strontium selenide (100)/ZnPtF6 (01-12) by ML-r²SCAN+rVV10 with HSE06 band edges -> valence band lineup (film measured from the substrate) 3.31 eV
R-3m Bi(01-15) on Cmc21 HfGeTe4(010) by ML-r²SCAN+rVV10 with HSE06 band edges (remark: this method failed a lab check) -> n-type Schottky barrier 0.37 eV
a-SiO2/a-HfO2 interface with Tl–La oxide interlayer (cation ratio 75:25) by ML-r2SCAN (remark: a learned potential made the glass; this method failed a lab check; the HfO2 is largely crystalline) -> ΔVt -1.061 V
a-Sn7Ge18Se28S47 (at.%) by ML-r2SCAN (remark: a learned potential made the glass) -> static relative permittivity ε_r 7.33
MgSc(BF4)F2 (C2, No. 5) by ML-r²SCAN+U -> predicted E_g 2.96 eV
La5Cu6In11 (Cmmm, No. 65) by ML-r2SCAN -> E_form -0.47 eV atom⁻¹
Cs2KYPd6Se9 (Pm-3, No. 200) by ML-r2SCAN -> lattice contribution to the thermal conductivity at 300 K (directional average, single isotope per element, r2SCAN + BTE) 0.72 W/(m K)
Cs12MnIr3F28 (Immm), (110) surface by ML-r2SCAN -> surface energy 0.21 J m⁻²